Estimates, from a fitted model

ML-estimated band gap [eV]:
Be0.08In0.92Sb0.8Te0.2, 0.44
Fe0.1Mn0.9I2, 3.9
Zn0.54Cd0.46S, 2.9
In0.08Sn0.92S, 1.1
Sr2MgSb2, 1.2
monoclinic TlBr3 (thallium(III) bromide) (#12), 2.2
InTcSO6F2, 3.0
BaCdSiO4, 4.5